Surrogate-model predictions

surrogate HSE06 predicts that the 1NN complex of substitutional Sc on the Hf site with the Si monovacancy in hafnon, HfSiO4 (remark: shallow levels aren't counted) has an energy of the +1/0 transition above the valence band top of 0.51 eV.